Estimates, from a fitted model

ML-estimated static dielectric constant
Ti3RuO8: 55
Mg4GdB3O10: 9.0
KGaP2O7: 7.2
Ni4B6O13: 6.6
Na2TeC2N2O4: 6.8
GaSe0.2AgS1.8: 8.8
LaTeAsPt3Se5: 21.2
Ag6SBr4: 12.7
Cu2S6ScV: 11.7
KRbTiO3: 11.0
Na6MnZnSe5: 8.9
CoTeAlO6: 10.4
Cs2CdI13As3: 11.3
Pm-3m LiMnF3: 9.0
Nd2Zr2S2O5: 21.7
CoSb2MoP2O12: 12.7
NaSrVO4: 10.0
ZnNi3IrO6: 11.7
MgHfTa2O8: 22.0
Be0.3Mg0.7O: 9.5
MgSnTa2O8: 19.5
Ca0.97Sr0.03MnO3: 40.2
Cs2MnPd2Cl8: 6.0
K3Er(PO4)2: 8.9